Estimates for ideal, clean interfaces

Crystal & Method & Remark & Result \\
\hline
NdHg(100)/Ca4Sb2O(001) & estimated r2SCAN+rVV10 & this method failed a lab check: work of separation & work of separation per unit area 1.12 J/m² \\
I4/mcm V5Si3(110) on Fm-3m Mg2Ge(110) & estimated r2SCAN+rVV10 & this method failed a lab check: work of separation & work of separation per unit area 2.35 J/m² \\
Rh(001)/CoSi2(110) interface & estimated r2SCAN+rVV10 & this method has passed no lab check, and failed one on pairs that react & interface separation energy 4.71 J/m² \\
Mg(10-11)/MgAu(100) & estimated r2SCAN+rVV10 & - & work of separation per unit area 2.36 J/m² \\
ScPd3(110)/InGaN2(100) [wurtzite (11-20)] & estimated r2SCAN+rVV10 & this method failed a lab check: work of separation & work of separation per unit area 2.29 J/m² \\
P42/mnm MoO2(100) on P-6m2 WC(10-10) & estimated r2SCAN+rVV10 & - & work of separation per unit area 1.73 J/m² \\
NdZn(100)/YGe(001) & estimated r2SCAN+rVV10 & - & work of separation per unit area 2.01 J/m² \\
Pt2Si(101)/BaNiF6(11-20) & estimated r2SCAN+rVV10 & this method failed a lab check: work of separation & work of separation per unit area 1 J/m² \\
Cr(111)/Sr(10-10) & estimated r2SCAN+rVV10 & - & work of separation per unit area 1.95 J/m² \\
C2/m TiO(001) on Fm-3m VN(100) & estimated r2SCAN+rVV10 & - & work of separation per unit area 2.13 J/m² \\
Gd2BiO2(103)/Fe3Al2Si4(001) & estimated r2SCAN+rVV10 & - & work of separation per unit area 1.87 J/m² \\
Cmcm NbB(010) on P6/mmm NbB2(11-20) & estimated r2SCAN+rVV10 & - & work of separation per unit area 4.81 J/m² \\
ScGe2(001)/CaZn2P2(10-11) & estimated r2SCAN+rVV10 & this method failed a lab check: work of separation & work of separation per unit area 1.33 J/m² \\
ε-GaSe(0001)/MgO2H2(0001) & estimated r2SCAN+rVV10 & - & work of separation per unit area 0.22 J/m² \\
Ni(001) on LiCl(110) (rock salt structure) & estimated r2SCAN+rVV10 & this method failed a lab check: a work of adhesion's change between two substrates & interface separation energy 0.8 J/m² \\
MgIn2S4(100)/Ba4Sb2O(001) & estimated r2SCAN+rVV10 & - & work of separation per unit area 0.99 J/m² \\